Approximate values: calculated results with some random noise added.

Applied to Al on Hf's site next to Mg on Hf's site in HfZrO4 (Pc, an ordered alloy) (remark: the host may rearrange around Al_Hf–Mg_Hf(0); the host may rearrange around Mg_Hf(0)), approximate hybrid DFT (HSE06) gives the binding energy of the complex (neutral pair from neutral constituents, isolated defects minus complex) as 1.60 eV.
Estimated binding energy of the complex (neutral pair from neutral constituents, isolated defects minus complex) for a fluorine–aluminum defect pair (F_O–Al_Sn) in cassiterite (SnO2) (approximate hybrid DFT (HSE06)): 2.82 eV.
Here the binding energy of the complex (neutral pair from neutral constituents, isolated defects minus complex) for a gallium–fluorine defect pair (Ga_Hf–F_O) in ordered Hf0.5Zr0.5O2 (No. 7, ordered alloy) is given by approximate hybrid DFT (HSE06) as about 5.10 eV.
Going by approximate hybrid DFT (HSE06), the binding energy of the complex (neutral pair from neutral constituents, isolated defects minus complex) for a nitrogen–gallium defect pair (N_O–Ga_Zn) in ZnGaInO4 (No. 10, ordered alloy) should be 1.96 eV.
What does approximate hybrid DFT (HSE06) give for the binding energy of the complex (neutral pair from neutral constituents, isolated defects minus complex) of a vacancy–beryllium defect pair (V_Ga–Be_Ga) in CuAu-type In0.5Ga0.5As (ordered alloy) (remark: Be_Ga–v_Ga(0) can rearrange into a lower defect; the host may rearrange around Be_Ga–v_Ga(0); Be_Ga–v_Ga can rearrange into a lower defect; v_Ga can rearrange into a lower defect)? about 0.59 eV.
What does approximate hybrid DFT (HSE06) give for the binding energy of the complex (neutral pair from neutral constituents, isolated defects minus complex) of a carbon–aluminum defect pair (C_Ge–Al_Ge) in Ge? 0.5 eV.
The predicted binding energy of the complex (neutral pair from neutral constituents, isolated defects minus complex) for a nitrogen–carbon defect pair (N_O–C_O) in bixbyite In2O3, using approximate hybrid DFT (HSE06), is 4.07 eV.
For the binding energy of the complex (neutral pair from neutral constituents, isolated defects minus complex) for a tin–phosphorus defect pair (Sn_In–P_In) in InP, the approximate hybrid DFT (HSE06) value is -0.15 eV.
The table lists the approximate hybrid DFT (HSE06) binding energy of the complex (neutral pair from neutral constituents, isolated defects minus complex) for a hydrogen–hydrogen defect pair (H_i–H_i) in MgO as about 3.21 eV.
The value we adopt for the approximate hybrid DFT (HSE06) binding energy of the complex (neutral pair from neutral constituents, isolated defects minus complex) of an oxygen–gold defect pair (O_i–Au_Si) in Si is about 0.37 eV.
For Na on Mg's site next to a vacancy of Mg in MgO (Fm-3m), the approximate hybrid DFT (HSE06) binding energy of the complex (neutral pair from neutral constituents, isolated defects minus complex) is about 1.2 eV.
As for a vacancy–vacancy defect pair (V_O–V_O) in hexagonal La2O3, the binding energy of the complex (neutral pair from neutral constituents, isolated defects minus complex) with approximate hybrid DFT (HSE06) comes out at -1.1 eV.
Approximate hybrid DFT (HSE06) binding energy of the complex (neutral pair from neutral constituents, isolated defects minus complex) for a zirconium–yttrium defect pair (Zr_Al–Y_Al) in AlN: -0.35 eV.
Question: For an oxygen–oxygen defect pair (O_i–O_i) in 4H-SiC (No. 186), what is the binding energy of the complex (neutral pair from neutral constituents, isolated defects minus complex) in approximate hybrid DFT (HSE06)? Answer: about 1.2 eV.
Going by approximate hybrid DFT (HSE06), the binding energy of the complex (neutral pair from neutral constituents, isolated defects minus complex) for an oxygen–hydrogen defect pair (O_i–H_i) in β-Ga2O3 (No. 12) (remark: the host may rearrange around H_i–O_i(0)) should be 1.37 eV.
With exchange and correlation described by approximate hybrid DFT (HSE06), the binding energy of the complex (neutral pair from neutral constituents, isolated defects minus complex) for a hydrogen–vacancy defect pair (H_i–V_B) in BN (No. 216) is 7.5 eV.
With the approximate hybrid DFT (HSE06) functional, the binding energy of the complex (neutral pair from neutral constituents, isolated defects minus complex) for an iron–aluminum defect pair (Fe_Ga–Al_Ga) in GaN works out to about 0.36 eV.
